Every entry in this file is a machine-learned estimate of what the listed functional would return, not a calculated or measured result. Some random noise has been added.

Evaluating the E_bind (neutral defects, positive means attraction) for the silver-sulfur pair (Ag_Ga–S_i) in GaP with surrogate HSE06 gives 1.1 eV.
The short answer is that the surrogate HSE06 binding energy for neutral pair from neutral constituents (energy cost of separating the pair) for the Nb-W pair (Nb(B)–W(i)) in c-BN is 1.0 eV.
The binding energy Eb (neutral defects, positive if bound) that surrogate HSE06 assigns to a bismuth–aluminum defect pair (Bi_O–Al_i) in rutile germanium dioxide is 0.18 eV.
Question: For the $\mathrm{Ni_{Ge}}$-$\mathrm{Na_{i}}$ associate in rutile GeO$_{2}$ (P4$_{2}$/mnm), what is the association energy (positive = bound) for neutral pair from neutral constituents in surrogate HSE06? Answer: 3.51 eV.
Note that the surrogate HSE06 binding energy (positive if they attract) (between neutral defects) for Au on Hf's site next to interstitial Nb in HfO2 (Pca21) is 7.1 eV.
Turning to Bi on As's site next to interstitial Nb in zinc-blende AlAs (F-43m), the surrogate HSE06 E_bind (neutral pair from neutral constituents, positive if bound) amounts to 0.67 eV.
Property: pairing energy (positive if bound) for neutral pair from neutral constituents; system: As on S's site next to Hf on W's site in 2H-WS2 (P63/mmc); surrogate HSE06 value: 0.1 eV.
